Estimates, from a fitted model

For each compound: ML-estimated optical refractive index; ML-estimated fundamental band gap [electron volts]; ML-estimated total thermal conductivity [W/(cm K)]; ML-estimated energy of formation [eV/atom]
ZnAlSiO₄(OH) (No. 14): 1.70, 6.45, 0.0405, -2.6
Sr₃Fe₂(SiO₄)₃: 1.85, 2.71, 0.053, -3.0
TlGa₀.₉₅La₀.₀₅Se₂ (No. 15): 2.91, 1.81, 0.0057, -0.66
La₂GeO₄(CN₂): 1.99, 4.45, 0.0263, -2.3
EuAgN₈W₂: 2.79, 1.56, 0.053, -0.20
K₂SP₂O₉: 1.50, 7.30, 0.0140, -2.3
PrOF: 1.86, 5.58, 0.0490, -4.2
Ba2La2Ga2SiO10: 1.90, 5.03, 0.0181, -3.2